According to ML-DFT-r2SCAN, monoclinic Cs₂WSe₄ in C2 has an estimated minimum direct band gap of 1.68 eV.
According to ML-r²SCAN+rVV10, orthorhombic Tl₂SeBr₂Cl₂ in Cmmm has an estimated minimum direct band gap of 1.86 eV.